SrLi2SiS4 (C2)
functional: ML-r2SCAN
maximum energy harvesting figure of merit: 1.41 GPa